crystal & functional & remark & elastic modulus (E) [GPa] \\
\hline
amorphous silicon-carbon-fluorine (26 at.% Si, 56 at.% C and 18 at.% F, mass density 2.290 g cm⁻³) & ML-r²SCAN+rVV10 & a learned potential made the glass & 155 \\
a-Ti$_{34.3}$Ta$_3$O$_{35.7}$N$_{26.9}$ & ML-r²SCAN+rVV10 & a learned potential made the glass & 158 \\
amorphous Ge12Ag26S57Te5 & ML-r²SCAN+rVV10 & a learned potential made the glass & 30.7 \\
amorphous Zr/Al-doped SiO$_2$ (12 cation % Zr and 5 cation % Al) & ML-r²SCAN+rVV10 & a learned potential made the glass & 67 \\
amorphous Al76Si19Y5 oxynitride with 50% N & ML-r²SCAN+rVV10 & a learned potential made the glass & 189 \\
amorphous Si51In19Ga16Ta14 oxide & ML-r²SCAN+rVV10 & a learned potential made the glass & 74 \\
a-Ta-Sc-O (cation ratio Ta:Sc = 54:46) & ML-r²SCAN+rVV10 & a learned potential made the glass & 113 \\
amorphous Hf18Te56S26 & ML-r²SCAN+rVV10 & a learned potential made the glass & 25.5 \\
amorphous bismuth-tellurium-sulfur (5 at.% Bi, 84 at.% Te and 11 at.% S) & ML-r²SCAN+rVV10 & a learned potential made the glass & 19.2 \\
amorphous germanium-tellurium-sulfur (3 at.% Ge, 45 at.% Te and 52 at.% S) & ML-r²SCAN+rVV10 & a learned potential made the glass & 16.0 \\
a-Nb-Zn-Ti-Si-O (cation ratio Nb:Zn:Ti:Si = 72:12:11:5) & ML-r²SCAN+rVV10 & a learned potential made the glass & 74 \\
a-C:H (53 at.% H, mass density 1.698 g cm⁻³) & ML-r²SCAN+rVV10 & a learned potential made the glass & 83 \\